Estimated by a model fitted to DFT

Calculations on P-31m Ta2N(10-10) on F-43m CdSe(110) with ML-r2SCAN+rVV10 (remark: this method failed a lab check: work of separation) yield a work of separation per unit area of 1.75 J/m2.
With ML-r2SCAN+rVV10, we obtain for Pnma ZrGe(001) on P-3m1 Sm2O2S(0001) (remark: this method failed a lab check: work of separation) a work of separation per unit area of 1.63 J/m2.
Calculations on a B2 TbMg(100)/orthorhombic Hf₃AlN(021) stack with ML-r2SCAN+rVV10 yield a work of separation per unit area of 2.81 J/m2.
Calculations on a hexagonal ScAl₃C₃(0001)/tetragonal MgF₂(110) stack with ML-r2SCAN+rVV10 yield a work of separation per unit area of 1.08 J/m2.
Calculations on a tetragonal TaAs(101)/L10 NbIr(100) stack with ML-r2SCAN+rVV10 yield a work of separation per unit area of 3.91 J/m2.
With ML-r2SCAN+rVV10, we obtain for Pnma Co2Si(001) on Pm-3m YMg(111) a work of separation per unit area of 2.97 J/m2.
With ML-r2SCAN+rVV10, we obtain for Fm-3m ThP(100) on P6/mmm YGa2(11-20) a work of separation per unit area of 1.61 J/m2.
With ML-r2SCAN+rVV10, we obtain for a cubic InP(100)/spinel ZnRh₂O₄(100) stack a work of separation per unit area of 3.17 J/m2.
With ML-r2SCAN+rVV10, we obtain for Al₃Sc(111) deposited on Al-ended Ti₃AlC₂(0001) (remark: this method has passed no lab check, and failed one on pairs that react) an interface separation energy of 2.39 J/m2.
Calculations on an orthorhombic ZrGe₂(010)/orthorhombic Ag₂O₃(010) stack with ML-r2SCAN+rVV10 (remark: this method failed a lab check: work of separation) yield a work of separation per unit area of 8.72 J/m2.
With ML-r2SCAN+rVV10, we obtain for P-62m SrAs(10-10) on R-3m RbDyO2(0001) a work of separation per unit area of 0.31 J/m2.
With ML-r2SCAN+rVV10, we obtain for a tetragonal Ti₅Te₄(110)/D022 NbGa₃(101) stack a work of separation per unit area of 1.34 J/m2.
With ML-r2SCAN+rVV10, we obtain for a monoclinic Sr₂Ru₃O₁₀(10-1)/orthorhombic Sb₂S₃(100) stack (remark: this method failed a lab check: work of separation) a work of separation per unit area of 0.51 J/m2.
Calculations on I4/m Ti5Te4(110) on R-3 SbI3(10-11) with ML-r2SCAN+rVV10 (remark: this method failed a lab check: work of separation) yield a work of separation per unit area of 0.46 J/m2.
Calculations on Cmcm ScGe(010) on Pnma ZrPtGe(101) with ML-r2SCAN+rVV10 yield a work of separation per unit area of 2.47 J/m2.
Calculations on a MoSi2-type OsAl₂(001)/orthorhombic Ca₂SiO₄(100) stack with ML-r2SCAN+rVV10 yield a work of separation per unit area of 1.17 J/m2.